orthorhombic Ag6 Be3 S12 Si2 Sn1 (space group Aea2, orthorhombic)
functional: ML-r2SCAN shifted to the HSE06 gap
optical absorption coefficient for vertical transitions at a wavelength of 589 nm: 0.0 per μm

cubic C1 Ru3 Zr1 (space group Pm3̄m, cubic)
functional: ML-r2SCAN
lattice vibrational free energy at 298 K: 10 meV/atom

tetragonal Ag1 La3 Ru1 (space group I4mm, tetragonal)
functional: ML-r2SCAN
absorption cross section per particle volume (C_abs/V) for a small sphere immersed in water, 700 to 1350 nm: 5.13 μm²/μm³

TiPd5Ag2 (space group I4/mmm)
functional: ML-r2SCAN
cohesive energy with SOC: 4.27 eV per atom

PbPaO4 (space group P21/c)
functional: ML-r2SCAN
Poisson ratio: 0.319

monoclinic Br1 Co1 I1 (space group Cc, monoclinic)
functional: ML-r2SCAN+U+rVV10
mass density: 4.72 g/cm^3

K3BS3 (space group Pnma), interstitial S, in the growth that favours it most
functional: ML-r2SCAN with HSE06 band edges
remark: further charges may be stable
formation energy at the VBM for charge state +2: 0.36 eV

tetragonal Fr4 Na1 Rb1 Ta2 Te8 (space group I4̄2m, tetragonal)
functional: ML-r2SCAN+rVV10
effective mass of conduction electrons within the a–b plane: 1.11 mₑ